According to ML-r²SCAN, La6CBi2 [Fm-3m] has a Debye temperature of the mean phonon frequency of 201 K.